Estimates, from a fitted model

ML-estimated C13 [GPa]
GdSbO₄: 110
SnZr: 63
ErGaS2: 28
Nb₀.₉₇V₀.₀₃B₁.₉₉: 190
BaC3I4F22: 7.0
Cs₂FeRbO₈V₂: 28
Sc2Ir: 72
Mo₄.₅V₀.₅SiGe₂: 130
Sn₀.₉₇Al₀.₀₃O₂: 160
Sc5Si10P4: 60
NiZn2: 90
Pt₃SnSm (P4mm): 120
SeS₂ (P4₂/mnm): 11
Se₅Si₃: 10
Zn₂Dy: 53
AlN₀.₉₉O₀.₀₁: 110
InSbS4: 19
Ir₃Ge: 220
Al₀.₂Y₀.₈N: 90
La₀.₉₄Sc₀.₀₆N: 79